Surrogate-model predictions

When I4/mmm MoSi2(001) on P3121 IrGe4(0001) is calculated with ML-estimated r2SCAN+rVV10, the work of interfacial separation is 2.56 J m⁻².
When P63/mmc BN(0001) on R-3m KHoS2(0001) is calculated with ML-estimated r2SCAN+rVV10, the work of interfacial separation is 0.2 J m⁻².
We ran ML-estimated r2SCAN+rVV10 on P63/mmc CuS(0001) on P63/mmc Al5C3N(0001) (remark: this method failed a lab check: work of separation) and found that its work of interfacial separation is 1.05 J m⁻².
When the MoC(10−11) (tungsten carbide structure)/Os(0001) interface is calculated with ML-estimated r2SCAN+rVV10 (remark: this method has passed no lab check, and failed one on pairs that react), the work of separation (WoS) is 4.8 J m⁻².